Estimates from a network trained on simulations for possibly hypothetical materials (not calculations)

ML-r2SCAN+rVV10 run on orthorhombic InGaN2(010) [wurtzite (10-10)]/orthorhombic palladium disulfide (001) finished: interface dipole = -0.31 eV
ML-r²SCAN run on orthorhombic Ag2Al10Ba [Fmmm] finished: lowest plasmon = 13.2 eV
ML-r²SCAN run on triclinic TcZr7O16 [P1] finished: hydrostatic bulk modulus = 200 GPa
ML-r2SCAN+rVV10 run on cubic Ti2AlSe4 [Fd-3m] finished: wavelength (dip in reflectance) = 617 nm
ML-r²SCAN run on tetragonal VCa5P4 [P4mm] finished: absorption of a small sphere in water (400 to 700 nm) = 8.99 μm²/μm³
ML-r²SCAN run on monoclinic W7Ni3O20 [C2/m] finished: vibrational free energy (50 K) = 70.2 meV/atom
ML-r²SCAN run on Ti2NbIr3 [Cmmm] finished: interband ε2 (0.75 eV) = 34.8
ML-r2SCAN+rVV10 run on body-centered cubic sodium(110)/body-centered cubic vanadium(110) finished: contact potential = -2.01 eV